orthorhombic In4Se3(100)/cubic GaAs(100) junction by ML-r2SCAN+rVV10 with HSE06 band edges -> barrier height for holes going from In4Se3 to GaAs 0.0 eV
orthorhombic Na3AgO2(001)/cubic LiZnN(110) junction by ML-r2SCAN+rVV10 with HSE06 band edges -> barrier height for holes going from Na3AgO2 to LiZnN -1.0 eV
P-4m2 InGaP2(001) [zincblende (100)] on Fd-3m Si(111), fit 3 by ML-r2SCAN+rVV10 with HSE06 band edges -> barrier height for holes going from InGaP2 to Si -0.2 eV
Fm-3m LiF(100) on R-3m RbLaS2(10-14) by ML-r2SCAN+rVV10 with HSE06 band edges -> barrier height for holes going from LiF to RbLaS2 -4.5 eV
hexagonal MgMoN2(10-12)/monoclinic Ca3WO6(001) junction by ML-r2SCAN+rVV10 with HSE06 band edges -> barrier height for holes going from MgMoN2 to Ca3WO6 3.8 eV
orthorhombic K2Se3(100)/hexagonal MoSe2(0001) junction, coincidence cell 2 by ML-r2SCAN+rVV10 with HSE06 band edges -> barrier height for holes going from K2Se3 to MoSe2 -0.3 eV
orthorhombic CsCuO(100)/rhombohedral TlErS2(0001) junction by ML-r2SCAN+rVV10 with HSE06 band edges (remark: 4f levels left out) -> barrier height for holes going from CsCuO to TlErS2 0.0 eV
P63mc ZnS(10-10) [4H polytype] on C2/m MgV2O6(001) by ML-r2SCAN+rVV10 with HSE06 band edges -> barrier height for holes going from ZnS to MgV2O6 1.8 eV
cubic AlSb(110)/hexagonal CaP(10-10) junction by ML-r2SCAN+rVV10 with HSE06 band edges -> barrier height for holes going from AlSb to CaP 0.0 eV
cubic Mg2Si(111)/monoclinic Lu2Si2O7(010) junction by ML-r2SCAN+rVV10 with HSE06 band edges -> barrier height for holes going from Mg2Si to Lu2Si2O7 4.7 eV
monoclinic ZrS3(001)/rhombohedral RbLaO2(10-14) junction, coincidence cell 2 by ML-r2SCAN+rVV10 with HSE06 band edges -> barrier height for holes going from ZrS3 to RbLaO2 -0.9 eV
P21/c Ba2Bi2O5(100) on P-4m2 Si3Ge(112) [diamond structure (110)] by ML-r2SCAN+rVV10 with HSE06 band edges -> barrier height for holes going from Ba2Bi2O5 to Si3Ge -1.8 eV
Pnma ScAlO3(001) on Cmce FeSi2(010) by ML-r2SCAN+rVV10 with HSE06 band edges -> barrier height for holes going from ScAlO3 to FeSi2 -3.8 eV
tetragonal InGaP2(100) [zincblende (110)]/cubic BaSnO3(100) junction by ML-r2SCAN+rVV10 with HSE06 band edges -> barrier height for holes going from InGaP2 to BaSnO3 2.2 eV
Fm-3m NaBr(100) on Fm-3m RbBr(100) by ML-r2SCAN+rVV10 with HSE06 band edges -> barrier height for holes going from NaBr to RbBr 0.1 eV
orthorhombic BeSiN2(010)/tetragonal AgInSe2(101) junction by ML-r2SCAN+rVV10 with HSE06 band edges -> barrier height for holes going from BeSiN2 to AgInSe2 -1.8 eV
I222 Ag2BaSnS4(001) on Pnma CsPbBr3(010) by ML-r2SCAN+rVV10 with HSE06 band edges -> barrier height for holes going from Ag2BaSnS4 to CsPbBr3 0.6 eV
Ima2 Sr2In2O5(100) on Pnnm CaBr2(110) by ML-r2SCAN+rVV10 with HSE06 band edges -> barrier height for holes going from Sr2In2O5 to CaBr2 1.4 eV
P-3m1 SrMg2As2(0001) on I-42d MgGeP2(110) by ML-r2SCAN+rVV10 with HSE06 band edges -> barrier height for holes going from SrMg2As2 to MgGeP2 0.3 eV
R-3m RbSmO2(0001) on Cmcm Ta3N5(110) by ML-r2SCAN+rVV10 with HSE06 band edges (remark: 4f levels left out) -> barrier height for holes going from RbSmO2 to Ta3N5 1.6 eV
C2/c SrSiO3(10-1) on P63/mmc WSe2(0001) by ML-r2SCAN+rVV10 with HSE06 band edges -> barrier height for holes going from SrSiO3 to WSe2 -3.1 eV
monoclinic LaTaO4(001)/monoclinic In6S7(101) junction by ML-r2SCAN+rVV10 with HSE06 band edges -> barrier height for holes going from LaTaO4 to In6S7 -2.8 eV
P63mc CdS(10-10) on Ia-3 Sc2O3(110) by ML-r2SCAN+rVV10 with HSE06 band edges -> barrier height for holes going from CdS to Sc2O3 1.2 eV
rhombohedral RbSmSe2(10-14)/monoclinic BaO2H2(10-1) junction by ML-r2SCAN+rVV10 with HSE06 band edges (remark: 4f levels left out) -> barrier height for holes going from RbSmSe2 to BaO2H2 2.4 eV